Provenance: each value below was estimated by a machine-learned model emulating the named method, and none was calculated or measured. Some random noise has been added.

Within the surrogate HSE06 approximation, the pair binding energy (energy of the isolated neutral defects minus that of the neutral pair) for the Ca_Si substitutional defect next to an empty Si lattice site in ZrSiO4 (I41/amd) takes the value 1.67 eV.
Density functional theory with surrogate HSE06 puts the pair binding strength (energy by which the neutral pair lies below its separate neutral constituents) for one Au atom in an interstitial position paired with the Ag interstitial at nearest-neighbour distance in GaAs (F-43m) at 1.7 eV.
In the surrogate HSE06 description of an interstitial Li atom as a nearest neighbour of a single N interstitial in θ-Al2O3, the pair dissociation energy (energy needed to split the neutral pair into isolated neutral defects) is about 3.5 eV.
In the surrogate HSE06 description of In occupying one W site in the first coordination shell of the Sc_i defect in bulk 2H-WSe2, the neutral-pair binding energy (positive when the pair is more stable than its separate neutral parts) is 2.01 eV.
We report the surrogate HSE06 pairing energy (isolated neutral defects minus neutral pair, positive if bound) for substitutional Mo on the Ga site and Hf occupying one Ga site on neighbouring sites in In0.5Ga0.5As, with In and Ga in alternate (001) planes (the real alloy is mostly random) as 0.52 eV.
The surrogate HSE06 result for the neutral binding energy (referenced to the two isolated neutral defects, positive if pairing is favoured) of a single La vacancy as a nearest neighbour of the Na-on-La substitution in hexagonal La2O3 is -0.89 eV.
As for one Au atom in an interstitial position and S at an interstitial site side by side in polar orthorhombic HfO2, the pair binding strength (energy by which the neutral pair lies below its separate neutral constituents) with surrogate HSE06 comes out at 1.75 eV.
We consider an extra Co atom between lattice sites paired with Pd occupying one La site at nearest-neighbour distance in LaAlO3, for which the surrogate HSE06 binding energy (neutral pair relative to its separate neutral parts, positive if bound) is 2.7 eV.
This section concerns Pt on the Cu sublattice and the Sc interstitial on neighbouring sites in Cu2O (Pn-3m), whose binding energy (neutral pair relative to its separate neutral parts, positive if bound) in surrogate HSE06 is about 1.3 eV.
The surrogate HSE06 data give the association energy (energy released on pairing, with all species neutral) for one Sc atom in place of a host Ge atom adjacent to Al on the Ge sublattice in rutile GeO2 as about 0.4 eV.
In the surrogate HSE06 description of Mn at an interstitial site and Re on the Sr sublattice side by side in tetragonal SrTiO3 (remark: all defects neutral), the pair binding energy is 3.8 eV.
